| Crystal | Space group | Theory | Remark | Result |
|---|---|---|---|---|
| Li5InGe2Sb2Te7 | C222 | ML-r²SCAN+rVV10 | - | bulk modulus 29 GPa |
| a-Al2O3–SiO2–Y2O3 (48.8 mol% Al2O3, 42.5 mol% SiO2, 8.7 mol% Y2O3) | - | ML-HSE06 | a learned potential made the glass | estimated gap with tail states 5.5 eV |